Surrogate-model predictions

According to ML-HSE06, C on Al's site next to interstitial Li in α-Al2O3 [R-3c] (remark: shallow levels aren't counted) has a charge-state transition level (2−/0) under the CBM of 2.58 eV.

At the ML-predicted HSE06 level, the Ca-Mo pair (Ca(Hf)–Mo(Hf)) in m-HfO2 (remark: shallow levels aren't counted) shows a charge-state transition level (3−/2−) referenced to the VBM of 5.07 eV.

According to ML-estimated HSE06, interstitial F next to interstitial Na in alpha-quartz SiO2 [P3221] (remark: shallow levels aren't counted) has a charge-state transition level (0/+) referenced to the VBM of 0.89 eV.

According to ML-estimated HSE06, the Nb-vacancy pair (Nb(Al)–v(N)) in wurtzite AlN has a binding energy E_b (positive = bound) for E_F at the VBM of -2.38 eV.

According to surrogate HSE06, the As-vacancy pair (As(C)–v(C)) in 4H-SiC (remark: shallow levels aren't counted) has a charge-state transition level (0/+) referenced to the VBM of 2.1 eV.

At the ML-predicted HSE06 level, the Mg-F pair (Mg(C)–F(i)) in cubic diamond (C) shows a binding energy E_b (positive = bound) for neutral pair from neutral constituents of 4.57 eV.

According to estimated HSE06, the Be-Ga pair (Be(B)–Ga(B)) in h-BN has a binding energy E_b (positive = bound) for Be(B)′ + Ga(B)^× -> (Be(B)–Ga(B))′ of -0.05 eV.

According to ML-HSE06, the Nb-Mn pair (Nb(Ga)–Mn(i)) in zinc-blende GaAs has a binding energy E_b (positive = bound) for Nb(Ga)^× + Mn(i)^• -> (Nb(Ga)–Mn(i))^• of 0.61 eV.

According to ML-HSE06, Ti on Al's site next to a vacancy of O in rhombohedral LaAlO3 [R-3c] has a binding energy E_b (positive = bound) for Ti(Al)^• + v(O)^•• -> (Ti(Al)–v(O))^••• of -0.25 eV.

According to ML-HSE06, the Cu-N pair (Cu(i)–N(i)) in diamond cubic Si (remark: shallow levels aren't counted) has a charge-state transition level (+/2+) referenced to the VBM of 0.01 eV.

According to surrogate HSE06, the vacancy-vacancy pair (v(O)–v(Zr)) in monoclinic ZrO2 has a binding energy E_b (positive = bound) for neutral pair from neutral constituents of 5.96 eV.

At the estimated r2SCAN level, migration of the F interstitial in anatase TiO2 [I41/amd] (q=-1) shows a migration barrier of 0.58 eV.

According to ML-estimated HSE06, Nb on Ge's site next to a vacancy of Ge in alpha-quartz GeO2 [P3121] (remark: shallow levels aren't counted) has a charge-state transition level (+/2+) referenced to the VBM of 0.45 eV.

According to estimated HSE06, the Mo-Mo pair (Mo(Ga)–Mo(Ga)) in β-Ga2O3 has a binding energy E_b (positive = bound) for neutral pair from neutral constituents of 0.19 eV.

At the ML-estimated HSE06 level, the Se-Y pair (Se(O)–Y(Si)) in orthorhombic Si2N2O [Cmc21] shows a binding energy E_b (positive = bound) for neutral pair from neutral constituents of 1.54 eV.